| compound | space group | system | theory | remark | result |
|---|---|---|---|---|---|
| ML WSi2N4 on a VSe2 electrode | - | - | ML-r²SCAN+rVV10 with HSE06 band edges | this method failed a lab check | Schottky barrier Φ_n 2.2 eV |
| Zn3S4 | Fd-3m | one zinc and one sulfur atom with their lattice sites swapped, charge: 0 | ML-DFT (r2SCAN) | - | formation energy of a pair of neighbouring anti-site defects 2.6 eV |
| F-43m TmNiSb (110)/P63/mmc WS2 (0001) | - | - | ML-r²SCAN+rVV10 | this method failed a lab check | work of separation (WoS) 0.7 J/m2 |
| Sc2Ti2PN3 | P63/mmc | (0001) surface | ML-r²SCAN+rVV10 | - | surface formation energy 2.5 J/m2 |
| Al0.6Zr0.26Hf0.14O1.7 glass | - | - | ML-r²SCAN+rVV10 | a learned potential made the glass | modulus of elasticity in tension 150 GPa |
| GaAs/Al0.25Ga0.75N on GaN(0001) | - | - | ML-HSE06 + spin-orbit coupling | this method failed a lab check | valence band discontinuity ΔE_v (positive if higher in GaAs) 1.1 eV |
| Se | Fd-3m | selenium diffusing interstitially, path: the easiest | ML-r²SCAN on a learned potential's paths | - | E_m 0.2 eV |
| Ti2La2S7 | C2/c | (100) surface | ML-DFT (r2SCAN) | - | surface formation energy 0.5 J/m2 |